ML estimates for real and hypothetical materials (not first-principles results).

| Compound | Method | Areal energy density of the interface [J/m^2] |
|---|---|---|
| Gd3Si5 on ZnO(10-10) | ML-DFT-r2SCAN | -2.25 |
| GaN (000-1) with a TiAl overlayer | ML-DFT-r2SCAN | -1.36 |
| AlGaSb2 (110) with a Gd3Si5 overlayer | ML-DFT-r2SCAN | 0.21 |
| TiSb2 on InGaP2(001) | ML-DFT-r2SCAN | 0.70 |
| ZnO (000-1) with a LaPt5 overlayer | ML-DFT-r2SCAN | 0.35 |
| CdS (10-10) with an IrO2 overlayer | ML-DFT-r2SCAN | 0.26 |
| 6H-SiC (000-1) with a La5Si3 overlayer | ML-DFT-r2SCAN | 1.52 |
| Ga2AsP (001) with a Ni3Si overlayer | ML-DFT-r2SCAN | 1.18 |
| Mg5Ga2 on ZnTe(001) | ML-DFT-r2SCAN | -0.15 |
| GaSb (110) with a Ta overlayer | ML-DFT-r2SCAN | 0.74 |
| diamond (110) with a Ni4B3 overlayer | ML-DFT-r2SCAN | 3.99 |
| GaAs (001) with a ZrVSi overlayer | ML-DFT-r2SCAN | 0.01 |
| GaN (000-1) with a Pt2Ge overlayer | ML-DFT-r2SCAN | 1.06 |
| ZnO (10-10) with a RhPb overlayer | ML-DFT-r2SCAN | 0.99 |
| InGaP2 (001) with an YTe overlayer | ML-DFT-r2SCAN | -0.37 |
| O-terminated diamond (111) with a Pt3Sn overlayer | ML-DFT-r2SCAN | -1.09 |
| c-BN (110) with a Mg overlayer | ML-DFT-r2SCAN | 2.99 |
| O-terminated diamond (111) with a ZrAs overlayer | ML-DFT-r2SCAN | -5.75 |
| AlGaAs2 (110) with a NbNi3 overlayer | ML-DFT-r2SCAN | 0.97 |
| GaAs (001) with a Ti2AlN overlayer | ML-DFT-r2SCAN | -0.41 |
| AlAs (110) with a Rh overlayer | ML-DFT-r2SCAN | -0.23 |
| ZnO (0001) with a NiSi2 overlayer | ML-DFT-r2SCAN | -1.59 |
| InAs (001) with a ZrGe2 overlayer | ML-DFT-r2SCAN | 0.01 |
| TiIr3 on CdZnTe2(110) | ML-DFT-r2SCAN | 1.16 |